Rough figures, taken from calculations and perturbed at random

Crystal & Case & Method & +3/+2 ionization level above the VBM [eV] \\
\hline
m-HfO2 & substitutional W on the Hf sublattice next to interstitial H & approximate HSE06 & 2.16 \\